- interface between La and GaN(10-10): ML-r2SCAN specific interfacial energy -1.2 J/m2
- Al₃Cu₂PdZr(10-11) surface (space group P31c): ML-r²SCAN+rVV10 work function 4.3 eV
- CaLi₂O₈W₂ (space group P-1): ML-r2SCAN (remark: without LO-TO splitting) highest optical phonon frequency at Γ 928 cm-1
- BaCo4Pd9 (space group I4/mmm): ML-r²SCAN+rVV10 estimated E_gap 0.0 eV
- Ga(010) on CaO(001) (rock salt structure): ML-r²SCAN+rVV10 with HSE06 band edges Schottky barrier height for electrons 2.9 eV
- La3O3(OH)Se (space group R-3m): ML-r2SCAN electronic contribution to the dielectric constant from r2SCAN 4.9
- CoS₆TiW₂ (space group P-62m), Co–S antisite pair, charge: 0: ML-r2SCAN energy cost of swapping two nearby atoms 5.0 eV
- H₁₃C₁₁BrN₂O₂ (space group P4bm): ML-r²SCAN+rVV10 estimated E_gap 3.4 eV
- NiTe₄Zn₃ (space group I-42m), Zn diffusion via vacancies, ion charge: 2, path: the easiest: ML-HSE06 on a learned potential's paths migration energy 1.0 eV
- Ba₂BiSbO₆(01-12) covered by CsPbCl₃(100): ML-r²SCAN+rVV10 with HSE06 band edges valence band offset ΔE_v (positive if lower in Ba₂BiSbO₆) 0.7 eV
- SrAuGe2 (space group Cmcm), (131) surface: ML-r2SCAN surface energy per unit area 0.7 J/m2
- NbNi3Al2 (space group P4/mmm), Al and Nb on each other's sites, charge: 0: ML-r2SCAN energy cost of swapping two nearby atoms 0.4 eV
- Ir(111)/β-silicon nitride-structured Si₃N₄(10−10) interface: ML-r²SCAN+rVV10 with HSE06 band edges Schottky barrier height for electrons 4.0 eV
- lanthanum tantalate (LaTaO₄) (space group P2₁/c): ML-HSE06 (remark: without LO-TO splitting) highest optical phonon frequency at Γ 875 cm-1
- dicalcium germanide (Ca₂Ge) (space group Pnma), Al_Ge defect: ML-HSE06 (remark: further charges may be stable) (0/-1) defect level above the top of the valence band 0.3 eV
- Ge₃HfMgO₉ (space group R-3): ML-HSE06 electronic dielectric constant 3.7